Surrogate-model predictions for materials that may not exist (not calculations).

With ML-r2SCAN with HSE06 band edges, we obtain for the Va$_\text{Ga}$ defect in tetragonal Zr$_2$Pt$_2$GaSb (I$\bar{4}$2d, tetragonal) (in the growth that favours it most) (remark: further charges may be stable) a formation energy (E$_F$ = E$_g$/2) of 3.06 eV. With ML-r2SCAN with HSE06 band edges, we obtain for the Ba$_\text{i}$ defect in rhombohedral BaZr$_4$(AsO$_4$)$_6$ (R$\bar{3}$, rhombohedral) (in the growth that favours it most) (remark: further charges may be stable) a formation energy (E$_F$ = E$_g$/2) of 1.37 eV. With ML-r2SCAN+rVV10 with HSE06 band edges, we obtain for the Va$_\text{Sb}$ defect in monoclinic Sb$_4$(As$_2$Se$_6$)$_3$ (P2$_1$/c, monoclinic) (in the growth that favours it most) (remark: further charges may be stable) a formation energy (E$_F$ = E$_g$/2) of 0.53 eV. With ML-r2SCAN with HSE06 band edges, we obtain for the C$_\text{P}$ defect in tetragonal Cd$_2$SnSiP$_4$ (I$\bar{4}$, tetragonal) (in the growth that favours it most) (remark: further charges may be stable) a formation energy (E$_F$ = E$_g$/2) of 2.36 eV. With ML-r2SCAN with HSE06 band edges, we obtain for the Cu$_\text{Zn}$ defect in trigonal Ba$_3$ZnNb$_2$O$_9$ (P$\bar{3}$m1, trigonal) (in the growth that favours it most) (remark: further charges may be stable) a formation energy (E$_F$ = E$_g$/2) of 0.01 eV. With an ML model of the study of a defect (r2SCAN, against HSE06's band edges), we obtain for O vacancy in Cs2Na2B10O17 (C2/c) (remark: further charges may be stable) a defect formation energy at mid-gap under the most favorable growth conditions of 1.80 eV. Calculations on the Cl$_\text{O}$ defect in monoclinic LaCO (C2/m, monoclinic) (in the growth that favours it most) with ML-r2SCAN with HSE06 band edges (remark: further charges may be stable) yield a formation energy (E$_F$ = E$_g$/2) of 0.28 eV. With ML-r2SCAN+rVV10 with HSE06 band edges, we obtain for the Va$_\text{Se}$ defect in tetragonal AuAlSe$_2$ (I$\bar{4}$2d, tetragonal) (in the growth that favours it most) (remark: further charges may be stable) a formation energy (E$_F$ = E$_g$/2) of 1.90 eV.